Within an ML model of a dielectric-dependent hybrid+SOC, BaTi₀.₅Sn₀.₅O₃/Sr₀.₅Ba₀.₅HfO₃ grown on SrTiO₃(001) (remark: this method failed a lab check) is found to have a barrier height for holes going from BaSn₀.₅Ti₀.₅O₃ to Ba₀.₅Sr₀.₅HfO₃ of 0.06 eV.
β-In₀.₂₅Al₀.₇₅GaO₃/β-Al₁.₂₅In₀.₂₅Ga₀.₅O₃ grown on β-Ga₂O₃(010) was studied in an ML model of a dielectric-dependent hybrid+SOC (remark: this method failed a lab check), where its barrier height for holes going from β-Al₀.₇₅In₀.₂₅GaO₃ to β-Al₁.₂₅In₀.₂₅Ga₀.₅O₃ equals 0.15 eV.
Within an ML model of a dielectric-dependent hybrid+SOC, Pb₀.₅Ca₀.₅TiO₃/KNbO₃ grown on SrTiO₃(001) (remark: this method failed a lab check) is found to have a barrier height for holes going from Ca₀.₅Pb₀.₅TiO₃ to KNbO₃ of 1.38 eV.
Within an ML model of a dielectric-dependent hybrid+SOC, LaY₀.₂₅Sc₀.₇₅O₃/AgNbO₃ grown on LaSc₀.₅In₀.₅O₃(001) (remark: this method failed a lab check) is found to have a barrier height for holes going from LaSc₀.₇₅Y₀.₂₅O₃ to AgNbO₃ of -0.86 eV.
Within an ML model of a dielectric-dependent hybrid+SOC, β-Ga₀.₇₅Al₁.₂₅O₃/β-Al₀.₅In₀.₂₅Ga₁.₂₅O₃ grown on β-Al₀.₇₅Ga₁.₂₅O₃(010) (remark: this method failed a lab check) is found to have a barrier height for holes going from β-Al₁.₂₅Ga₀.₇₅O₃ to β-Al₀.₅In₀.₂₅Ga₁.₂₅O₃ of -0.20 eV.
Within an ML model of a dielectric-dependent hybrid+SOC, La₀.₅Y₀.₅Al₀.₅Sc₀.₅O₃/La₀.₅Bi₀.₅Al₀.₂₅Sc₀.₇₅O₃ grown on SrTiO₃(001) (remark: this method failed a lab check) is found to have a barrier height for holes going from La₀.₅Y₀.₅Al₀.₅Sc₀.₅O₃ to La₀.₅Bi₀.₅Al₀.₂₅Sc₀.₇₅O₃ of -0.98 eV.
Within an ML model of a dielectric-dependent hybrid+SOC, β-Ga₁.₂₅Al₀.₇₅O₃/β-Al₀.₂₅In₀.₂₅Ga₁.₅O₃ grown on β-Al₀.₅In₀.₂₅Ga₁.₂₅O₃(010) (remark: this method failed a lab check) is found to have a barrier height for holes going from β-Al₀.₇₅Ga₁.₂₅O₃ to β-Al₀.₂₅In₀.₂₅Ga₁.₅O₃ of 0.01 eV.
Within an ML model of a dielectric-dependent hybrid+SOC, β-In0.5Ga1.5O3/β-Al0.5Ga1.5O3 on β-Ga2O3(010) (remark: this method failed a lab check) is found to have a barrier height for holes going from β-In₀.₅Ga₁.₅O₃ to β-Al₀.₅Ga₁.₅O₃ of -0.02 eV.
BiIn0.75Lu0.25O3/KTa0.5Nb0.5O3 on KNbO3(001) was studied in an ML model of a dielectric-dependent hybrid+SOC (remark: this method failed a lab check), where its barrier height for holes going from BiIn₀.₇₅Lu₀.₂₅O₃ to KTa₀.₅Nb₀.₅O₃ equals 0.85 eV.
Within an ML model of a dielectric-dependent hybrid+SOC, β-Ga₁.₇₅In₀.₂₅O₃/β-In₀.₅Al₀.₅GaO₃ grown on β-Al₀.₂₅Ga₁.₇₅O₃(2̄01) (remark: this method failed a lab check) is found to have a barrier height for holes going from β-In₀.₂₅Ga₁.₇₅O₃ to β-Al₀.₅In₀.₅GaO₃ of -0.27 eV.
Within an ML model of a dielectric-dependent hybrid+SOC, BaSnO₃/SrGe₀.₅Zr₀.₅O₃ grown on LaScO₃(001) (remark: this method failed a lab check) is found to have a barrier height for holes going from BaSnO₃ to SrZr₀.₅Ge₀.₅O₃ of -0.29 eV.
Within an ML model of a dielectric-dependent hybrid+SOC, SrSnO₃/KTaO₃ grown on La₀.₅Y₀.₅ScO₃(001) (remark: this method failed a lab check) is found to have a barrier height for holes going from SrSnO₃ to KTaO₃ of -0.47 eV.
KNbO₃/NaSb₀.₇₅Ta₀.₂₅O₃ grown on NaTaO₃(001) was studied in an ML model of a dielectric-dependent hybrid+SOC (remark: this method failed a lab check), where its barrier height for holes going from KNbO₃ to NaTa₀.₂₅Sb₀.₇₅O₃ equals 0.72 eV.
La₀.₅Y₀.₅Sc₀.₇₅Lu₀.₂₅O₃/Pb₀.₅Ba₀.₅SnO₃ grown on BaSnO₃(001) was studied in an ML model of a dielectric-dependent hybrid+SOC (remark: this method failed a lab check), where its barrier height for holes going from La₀.₅Y₀.₅Sc₀.₇₅Lu₀.₂₅O₃ to Ba₀.₅Pb₀.₅SnO₃ equals 0.28 eV.
β-Al₀.₇₅In₀.₅Ga₀.₇₅O₃/β-AlGaO₃ grown on β-Al₀.₂₅Ga₁.₇₅O₃(2̄01) was studied in an ML model of a dielectric-dependent hybrid+SOC (remark: this method failed a lab check), where its barrier height for holes going from β-Al₀.₇₅In₀.₅Ga₀.₇₅O₃ to β-AlGaO₃ equals 0.51 eV.
β-In₀.₅Al₀.₅GaO₃/β-Al₀.₅In₀.₂₅Ga₁.₂₅O₃ grown on β-Al₀.₅In₀.₅GaO₃(010) was studied in an ML model of a dielectric-dependent hybrid+SOC (remark: this method failed a lab check), where its barrier height for holes going from β-Al₀.₅In₀.₅GaO₃ to β-Al₀.₅In₀.₂₅Ga₁.₂₅O₃ equals 0.06 eV.
Within an ML model of a dielectric-dependent hybrid+SOC, β-Ga₁.₂₅Al₀.₇₅O₃/β-Ga₀.₅Al₁.₅O₃ grown on β-In₂O₃(001) (remark: this method failed a lab check) is found to have a barrier height for holes going from β-Al₀.₇₅Ga₁.₂₅O₃ to β-Al₁.₅Ga₀.₅O₃ of 0.28 eV.
KTa0.5Nb0.5O3/Ba0.5Pb0.5TiO3 on SrTiO3(001) was studied in an ML model of a dielectric-dependent hybrid+SOC (remark: this method failed a lab check), where its barrier height for holes going from KTa₀.₅Nb₀.₅O₃ to Ba₀.₅Pb₀.₅TiO₃ equals -1.13 eV.
Within an ML model of a dielectric-dependent hybrid+SOC, PbSn₀.₂₅Zr₀.₇₅O₃/CaZrO₃ grown on BaSn₀.₅Ti₀.₅O₃(001) (remark: this method failed a lab check) is found to have a barrier height for holes going from PbZr₀.₇₅Sn₀.₂₅O₃ to CaZrO₃ of 1.06 eV.
β-Ga₁.₅In₀.₅O₃/β-AlGaO₃ grown on β-Al₀.₇₅Ga₁.₂₅O₃(2̄01) was studied in an ML model of a dielectric-dependent hybrid+SOC (remark: this method failed a lab check), where its barrier height for holes going from β-In₀.₅Ga₁.₅O₃ to β-AlGaO₃ equals 0.58 eV.
BaSnO3/Ca0.5Pb0.5SnO3 on BaZr0.5Ti0.5O3(001) was studied in an ML model of a dielectric-dependent hybrid+SOC (remark: this method failed a lab check), where its barrier height for holes going from BaSnO₃ to Ca₀.₅Pb₀.₅SnO₃ equals -1.10 eV.
Within an ML model of a dielectric-dependent hybrid+SOC, LaScO3/KTaO3 on PrScO3(001) (remark: this method failed a lab check) is found to have a barrier height for holes going from LaScO₃ to KTaO₃ of -0.03 eV.
β-Ga₁.₇₅In₀.₂₅O₃/β-AlGaO₃ grown on β-Al₀.₂₅Ga₁.₇₅O₃(001) was studied in an ML model of a dielectric-dependent hybrid+SOC (remark: this method failed a lab check), where its barrier height for holes going from β-In₀.₂₅Ga₁.₇₅O₃ to β-AlGaO₃ equals 0.13 eV.
Within an ML model of a dielectric-dependent hybrid+SOC, AgNbO3/SrTiO3 on LSAT(001) (remark: this method failed a lab check) is found to have a barrier height for holes going from AgNbO₃ to SrTiO₃ of 0.80 eV.